Q: What does ML-r2SCAN+rVV10 give for ZrO2(110) (P21/c) deposited on SrS2(112) (I4/mcm) (remark: this method failed a lab check)?
A: The interfacial work of separation is 1.21 J m⁻².

Q: What does ML-r2SCAN+rVV10 give for As19Sb38Se43 glass (remark: a learned potential made the glass)?
A: The material density is 5.27 g/cm^3.

Task: estimate the ML-r2SCAN+rVV10 result for amorphous Si63N22H15 at 1.776 g/cm³ (remark: a learned potential made the glass).
Answer: energy of formation -0.12 eV/atom

Task: estimate the ML-HSE06 with spin–orbit coupling result for CdxMg1−xSe (x = 0.875)/InAs on a (001) Zn0.125Cd0.875Se substrate (remark: this method failed a lab check).
Answer: valence band offset (Cd0.875Mg0.125Se relative to InAs) -0.90 eV

Task: estimate the ML-HSE06 result for Lu3YLa2O12 (F-43m, cubic).
Answer: estimated electronic band gap 4.31 eV

Task: estimate the ML-r2SCAN+rVV10 with HSE06 band edges result for Pm-3m Ni3Ge(100) on P-3m1 SrZn2P2(0001) (remark: this method failed a lab check).
Answer: Schottky barrier to the conduction band 0.56 eV

Task: estimate the ML-r2SCAN with HSE06 band edges result for Sn vacancy in Ca2SnGeS4 (Cm) (in the growth that favours it most) (remark: further charges may be stable).
Answer: energy of defect formation with the Fermi level at the gap centre 0.00 eV

Q: What does ML-r2SCAN give for a-HfO2 covered by Ta3Pb (remark: a learned potential made the glass)?
A: The ideal work of separation with unrelaxed surfaces is 0.95 J m⁻².